Properties predicted by machine learning for materials that may not exist.

We ran ML-r²SCAN on the Ti₃Au/ZnO (0001) interface and found that its interfacial energy is -4.20 J m-2.
We ran ML-r²SCAN+rVV10 on the tetragonal HgI₂ (001)/rhombohedral InF₃ (011̄2) interface, lattice match 2 (remark: this method failed a lab check) and found that its work of interfacial separation is 0.23 J m-2.
When Ba₃Nd₂Co₆H₆N (space group I4/mcm) is calculated with ML-r²SCAN, the plasma frequency is 1.23 eV.
We ran ML-r²SCAN+rVV10 on YIrSnCl₆ (space group P312) and found that its electron effective mass m* is 2.00 m_e.
When the Mo₈P₅/AlSb (001) interface is calculated with ML-r²SCAN, the interfacial energy is 1.13 J m-2.
We ran ML-r²SCAN+rVV10 with HSE06 band edges on P6/mmm BaAg5(11-21) on F-43m ZnS(110), fit 2 (remark: this method failed a lab check) and found that its n-type Schottky barrier is 1.49 eV.
We ran ML-HSE06+SOC on the In₀.₆₂₅Al₀.₃₇₅As₀.₈₇₅P₀.₁₂₅/AlAs₁₋ₓSbₓ (x = 0.8125) heterojunction, strained to AlP (001) (remark: this method failed a lab check) and found that its VBM of In₀.₆₂₅Al₀.₃₇₅As₀.₈₇₅P₀.₁₂₅ relative to AlAs₀.₁₈₇₅Sb₀.₈₁₂₅ is -0.62 eV.
When the Pd (100)/HfSe₂ monolayer contact is calculated with ML-r²SCAN+rVV10 with HSE06 band edges (remark: this method failed a lab check), the n-type Schottky barrier is 0.39 eV.
We ran ML-r²SCAN with HSE06 band edges on La on Ag's site in AgCd2GaS4 (space group Pmn21) (remark: further charges may be stable) and found that its (+/0) thermodynamic transition level above the valence band edge is 2.16 eV.
We ran an ML model of a learned potential on amorphous As54Ta44Al2 oxynitride with 6% N and found that its mass density is 5.14 g/cc.
We ran ML-r²SCAN+rVV10 on the hexagonal Hf (0001)/rhombohedral PdCoO₂ (011̄2) interface (remark: this method failed a lab check) and found that its work of interfacial separation is 4.67 J m-2.
When MoTe₂ monolayer covered by amorphous Nb₀.₉Ti₀.₁O₂.₄₅ is calculated with ML-r²SCAN with hybrid band edges (remark: a learned potential made the glass; this method failed a lab check), the CBM of Nb₀.₉Ti₀.₁O₂.₄₅ relative to MoTe₂ is -0.27 eV.
We ran ML-r²SCAN+rVV10 with HSE06 band edges on an In-on-Zn antisite defect in ZnIn₂Se₂S₂ (space group P1) (at the allowed chemical potentials that minimize its formation energy) (remark: further charges may be stable) and found that its midgap formation energy is -0.26 eV.
We ran ML-r²SCAN+rVV10 on the rhombohedral MgAl₂Se₄ (0001)/cubic LaRh₂ (111) interface (remark: this method failed a lab check) and found that its work of interfacial separation is 0.99 J m-2.
We ran ML-r²SCAN+rVV10 on FrHf₄Sn₂Si₁₀Rh₂ (space group P4̄m2) and found that its predicted E_g is 0.00 eV.
When F on O's site in SrSbAsO6 (space group P312) is calculated with ML-HSE06 (remark: further charges may be stable), the (0/-) thermodynamic transition level above the valence band edge is 4.18 eV.
We ran ML-r²SCAN+rVV10 on the trigonal MgBr₂ (0001)/cubic LaRh₂ (111) interface (remark: this method failed a lab check) and found that its work of interfacial separation is 0.48 J m-2.
When Hf₄Ni₂SbP (space group Pm) is calculated with ML-r²SCAN, the predicted E_g is 0.00 eV.
When Hf₄ZnPN₂ (space group P6̄m2) is calculated with ML-r²SCAN, the plasma frequency is 3.36 eV.
When C₂₁H₁₄FClO₂S (space group P1) is calculated with ML-r²SCAN+rVV10, the predicted E_g is 2.78 eV.
We ran ML-r²SCAN on Ca₂SnPF₃ (space group P4/nmm) (remark: without LO-TO splitting) and found that its highest phonon wavenumber at q = 0 (without LO–TO splitting) is 404 cm^-1.
We ran ML-r²SCAN on a Ta₄IrAg(100) slab (space group P4/mmm) and found that its work function Φ is 3.87 eV.
We ran ML-r²SCAN on Pt3HgCd2 (space group P2/m) and found that its bulk modulus K is 156 GPa.
When Sc3Ir on amorphous SiO2 is calculated with ML-r²SCAN (remark: a learned potential made the glass), the work per unit area to separate the interface without relaxation is 2.94 J m-2.
We ran ML-r²SCAN with HSE06 band edges on a F vacancy in rubidium hexafluoroarsenate(V) (space group R3̄m) (remark: further charges may be stable) and found that its (+/0) thermodynamic transition level above the valence band edge is 4.26 eV.
When LaSr₂PtO₆ (space group P2₁/c) is calculated with ML-r²SCAN, the bulk modulus K is 127 GPa.
When S vacancy migration in Pa₂IrS₆ (space group P2₁/c) (path: the easiest) is calculated with ML-r²SCAN+rVV10 on a learned potential's paths, the migration energy barrier is 0.89 eV.
We ran ML-r²SCAN+rVV10 on the cubic Gd₂O₃ (110)/SiC (110) (F4̄3m) interface (remark: this method failed a lab check) and found that its work of interfacial separation is 2.00 J m-2.
We ran ML-HSE06, on the structure from r²SCAN+U on Ba₂DyZr₂Fe₄P₂O₁₅ (space group P1̄) and found that its ε_∞ (HSE06) is 3.78.
We ran ML-r²SCAN+rVV10 on the orthorhombic VB (010)/FeB-type ZrGe (010) interface (remark: this method failed a lab check) and found that its work of interfacial separation is 3.81 J m-2.
We ran ML-r²SCAN+rVV10 on amorphous Zr55Si30La10Zn5 oxide (remark: a learned potential made the glass) and found that its tensile modulus is 105 GPa.
When Mg vacancy migration in MgAu₂In (space group P2/m) (path: the easiest) is calculated with ML-r²SCAN on a learned potential's paths, the migration energy barrier is 0.87 eV.